AgV2S4 (C2/m); ML-vdW-DF-cx; predicted electronic band gap: 0.00 eV
Rb3Ra3InGaAs5 (P-1); ML-hybrid DFT (HSE06); predicted electronic band gap: 1.31 eV
Au2TlP (I-42d), (110) surface, from the bulk band edges; ML-DFT (r2SCAN); valence band maximum below the vacuum level: 4.63 eV
BaBiGaO4 (barium bismuth gallium oxide) (P21/m); ML-DFT (r2SCAN); total (electronic + ionic) dielectric constant: 12.8
Ba3La4Al8V6O36 (P1); ML-DFT (r2SCAN); average lattice thermal conductivity κL at room temperature without isotope scattering (Boltzmann transport equation, r2SCAN): 2.48 W/(m K)
monolayer Sb2Te3 on NiSi2(111); ML-r2SCAN+rVV10; ideal work of separation (unrelaxed): 0.59 J/m^2
amorphous Se0.43Ca0.21As0.18Ge0.18; ML-r2SCAN with HSE06's shift (remark: a learned potential made the glass; this method failed a lab check); predicted Tauc gap: 1.75 eV
Sc2O2Te (Pm), Te vacancy (V_{Te}); ML-DD-RSH-CAM (remark: further charges may be stable); (+/0) defect level above the top of the valence band: 1.37 eV
Zr2N2Se (P63/mmc), Ge on Zr's site; ML-hybrid DFT (HSE06) (remark: further charges may be stable); acceptor ionization energy (0/-): 1.38 eV
Ti8C5(0001)/hexagonal GaN(11-20) stack; ML-r2SCAN+rVV10 (remark: this method failed a lab check); ideal work of separation: 4.04 J/m^2
amorphous Bi0.67Nb0.19Ge0.14O1.76; ML-r2SCAN+rVV10 (remark: a learned potential made the glass); formation energy per atom: -1.77 eV per atom
amorphous Si0.48La0.28Mg0.18K0.06O1.59; ML-r2SCAN with HSE06's shift (remark: a learned potential made the glass; this method failed a lab check); predicted Tauc gap: 6.38 eV
Gd2BiO2(101) on a CaPtF6(01-12) substrate; ML-r2SCAN+rVV10 with HSE06 band edges (remark: this method failed a lab check; 4f levels left out); n-type SBH: 1.20 eV
NbB2 on 3C-SiC(001); ML-r2SCAN with HSE06 band edges (remark: this method failed a lab check); n-type SBH: 0.50 eV
amorphous Se0.82S0.11As0.07; ML-hybrid DFT (HSE06) (remark: a learned potential made the glass); predicted energy gap excluding band tails: 2.26 eV
single-layer MoTe2 contacted by Pt(110); ML-r2SCAN+rVV10; ideal work of separation (unrelaxed): 1.77 J/m^2